# ML estimates (not simulated directly)

We ran ML-r2SCAN with HSE06 band edges on La substituting for Ca in Al2 Ca3 P4 (C2/c, No. 15) (in the growth that favours it most) (remark: further charges may be stable) and found that its formation energy with Fermi level in mid gap is 0.30 eV.